Neural-network predictions for known or invented materials (not simulated directly)

Calculations on YCu3Sc2S6 (#157) with ML-hybrid DFT (HSE06) yield a real part of the refractive index of 2.7.
Calculations on Hg3O2I2 (P21/c) with ML-DFT (r2SCAN) yield a real part of the refractive index of 2.5.
Calculations on Cu2InLaTe4 (#121) with ML-hybrid DFT (HSE06) yield a real part of the refractive index of 3.1.
Calculations on GeRuO4 (P-421m) with ML-hybrid DFT (HSE06) yield a real part of the refractive index of 2.6.
With ML-hybrid DFT (HSE06), we obtain for Al12H24Br2NaN6O7 (C2) a real part of the refractive index of 1.64.
Calculations on K3BiP2S8 (#65) with ML-hybrid DFT (HSE06) yield a real part of the refractive index of 2.1.
With ML-hybrid DFT (HSE06), we obtain for Mg4Zn3Hg3Te10 (#41) a real part of the refractive index of 2.7.
With ML-r2SCAN and HSE06, we obtain for sodium thiochromite (#166) a real part of the refractive index of 2.5.